# Surrogate-model predictions for possibly hypothetical materials (not calculations)

Q: What does ML-r²SCAN give for an isolated Sr impurity in Ti (P6/mmm)?
A: The solution energy E_sol (elemental solute reference) is 3.4 eV.

Q: What does ML-r²SCAN give for an isolated Zr impurity in Mn (Im-3m)?
A: The solution energy E_sol (elemental solute reference) is 0.3 eV.

Task: estimate the ML-r²SCAN result for an isolated Au impurity in La (P63/mmc).
Answer: solution energy E_sol (elemental solute reference) -1.0 eV

Task: estimate the ML-r²SCAN result for an isolated Ca impurity in alpha-Ta.
Answer: solution energy E_sol (elemental solute reference) 3.0 eV